Output of a DFT surrogate for real and hypothetical materials (not calculations).

## SrPd2In3 [P4/n]
ML-DFT (r2SCAN) results
permittivity at 633 nm (ε1): -9.1

## Y5IrAu4 [Im-3]
ML-DFT (r2SCAN) results
spin polarisation of current: 2 %